Machine-learning estimates for real and hypothetical materials (not simulated directly)

Calculations on the triclinic CuLa<sub>3</sub>O<sub>5</sub> (010) surface (P-1, no. 2) (from the bulk band edges) with ML-DFT-HSE06 yield an ionisation energy of 4.37 eV. Calculations on the a-HfO<sub>2</sub>/Hf<sub>3</sub>Re interface with ML-DFT-r2SCAN (remark: a learned potential made the glass) yield an unrelaxed work of separation of 3.70 J/m^2. Calculations on rhombohedral Ba<sub>4</sub>O<sub>12</sub>Ru<sub>3</sub>Ta (R-3m, no. 166) with ML-DFT-r2SCAN yield an average electron effective mass of 6.7 m_0. Calculations on TaSb<sub>2</sub> (10-1) deposited on CaAl<sub>4</sub>O<sub>7</sub> (110) with ML-r²SCAN+rVV10 with HSE06 band edges (remark: this method failed a lab check) yield an n-type barrier height of 2.72 eV. With ML-r²SCAN+rVV10, we obtain for amorphous aluminum barium titanium oxide (Al<sub>0.53</sub>Ba<sub>0.35</sub>Ti<sub>0.12</sub>O<sub>1.385</sub>) (remark: a learned potential made the glass) an energy of formation of -3.26 eV/atom. Calculations on the a-ZrO<sub>2</sub>/Pt<sub>3</sub>Cr interface with ML-DFT-r2SCAN (remark: a learned potential made the glass; this method failed a lab check) yield an eWF of 4.81 eV. Calculations on NaTmS<sub>2</sub> (0001)/As<sub>2</sub>Se<sub>3</sub> (010) with ML-r²SCAN+rVV10 with HSE06 band edges (remark: 4f levels left out) yield a valence band offset (NaTmS<sub>2</sub> relative to As<sub>2</sub>Se<sub>3</sub>) of 0.88 eV. With ML-DFT-r2SCAN, we obtain for amorphous Y56Mo20Te15Hf9 oxide (remark: a learned potential made the glass) a dielectric constant κ (static) of 17.9.